Formula & Theory & Remark & Result \\
\hline
Zr(0001) on TiO2(100) (rutile structure) & ML-r2SCAN+rVV10 with HSE06 band edges & - & Φ$_{Bn}$ 0.3 eV \\
CaSe (100)/PrOBr (001) heterojunction & ML-r2SCAN+rVV10 with HSE06 band edges & 4f levels left out & VBO (CaSe relative to PrOBr) 2.6 eV \\